formula & symmetry & method & electron effective mass [m_0] \\
\hline
Cu3Al7O12 & P-31m & ML-r²SCAN & 0.9 \\
Al4SiS4 & Pa-3 & ML-r²SCAN & 0.7 \\